| Formula | Space group | Functional | Effective mass of a hole (m*_h) [m0] |
|---|---|---|---|
| YCoSc6Br12 | R-3 | ML-r2SCAN+rVV10 | 5.1 |
| SrPbV2O8 | C2/c | ML-r2SCAN+U | 4.1 |
| Tl2Zn(SeO4)2·6H2O | P21/c | ML-DFT (r2SCAN) | 5.2 |
| Sr2BiGa3O8 | R3m | ML-DFT (r2SCAN) | 4.7 |
| Ti6SeBr10 | P-1 | ML-r2SCAN+rVV10 | 10.1 |
| Ag2ZnSiSe4 | Pmn21 | ML-DFT (r2SCAN) | 0.81 |
| NaLiSrSiO4 | No. 82 | ML-DFT (r2SCAN) | 4.8 |
| LiUSbO6 | No. 166 | ML-DFT (r2SCAN) | 2.33 |
| HfTl2H20Au12O15F8 | No. 160 | ML-r2SCAN+rVV10 | 3.15 |
| Sr3Sb2O9 | P-1 | ML-DFT (r2SCAN) | 6.7 |
| Rb2Pb3F8 | No. 12 | ML-DFT (r2SCAN) | 6.4 |
| YCuTe2 | P2/m | ML-DFT (r2SCAN) | 0.41 |
| K4Au2BiAs | No. 38 | ML-r2SCAN+rVV10 | 1.70 |
| LiSrF3 | No. 63 | ML-r2SCAN+U | 5.3 |
| Sr2LaPaP4 | No. 10 | ML-r2SCAN+rVV10 | 0.60 |
| Ag2Te3O8 | No. 113 | ML-DFT (r2SCAN) | 6.9 |